crystal	space group	theory	orientation-averaged linear expansion coefficient α(300 K) [10⁻⁶/K]
Hg8TeS7	F-43m, cubic	ML-r2SCAN	5